| crystal | functional | remark | E_c(Si0.3125Ge0.6875) - E_c(In0.25Al0.75P) [eV] |
|---|---|---|---|
| InxAl1−xP (x = 0.25)–Si1−xGex (x = 0.6875) heterointerface (substrate: Si0.75Ge0.25(001)) | ML-HSE06+SOC | this method failed a lab check | 0.17 |